Estimates, from a fitted model

Table. ML-estimated fusion temperature [K].
Li2CoGeO4 | 1500
MnInSbSe4 | 1000
Yb3ScO6 | 2600
BaI0.92Cl0.08F | 1200
Ni3Te | 1300
Cr2SO5 | 1500
Sb2Rh3Se2 | 1300
Ce2I3N | 1400